According to ML-r2SCAN, Pd5La2Si2 (P4/mmm) has a predicted band gap of 0.00 eV.